Surrogate-model predictions

Ni(100)/Ti2N(111) by ML-estimated r2SCAN+rVV10 => work of separation W_sep 4.63 J m⁻²
ferroelectric orthorhombic HfO2(100)/BaGeF6(10-10) by ML-estimated r2SCAN+rVV10 => work of separation W_sep 0.75 J m⁻²
Na(110) coating on monazite-type LaPO4(010) by ML-estimated r2SCAN+rVV10 (remark: this method failed a lab check: a work of adhesion's change between two substrates) => work of separation W_sep 0.49 J m⁻²
ThTe(111)/TiIr3(100) by ML-estimated r2SCAN+rVV10 => work of separation W_sep 4.05 J m⁻²
LuPd(100)/ZnWO4(111) by ML-estimated r2SCAN+rVV10 (remark: this method failed a lab check: work of separation) => work of separation W_sep 2.94 J m⁻²
P42/nmc ZrO2(100) on Pm-3m LaAlO3(110) by ML-estimated r2SCAN+rVV10 => work of separation W_sep 2.29 J m⁻²
SrSnO3(001)/cubic GaN(110) by ML-estimated r2SCAN+rVV10 => work of separation W_sep 2.27 J m⁻²
Ti2N(110)/Nb2GaC(0001) by ML-estimated r2SCAN+rVV10 => work of separation W_sep 3.93 J m⁻²
ZrTe(10-10)/MoC(11-20) by ML-estimated r2SCAN+rVV10 => work of separation W_sep 1.25 J m⁻²
YH2(111)/AgI(110) by ML-estimated r2SCAN+rVV10 (remark: this method failed a lab check: work of separation) => work of separation W_sep 0.96 J m⁻²
Na(100)/PdCu3(100) by ML-estimated r2SCAN+rVV10 => work of separation W_sep 1.43 J m⁻²
Pd(001) coating on rock salt-type NaF(110) by ML-estimated r2SCAN+rVV10 (remark: this method failed a lab check: a work of adhesion's change between two substrates) => work of separation W_sep 0.7 J m⁻²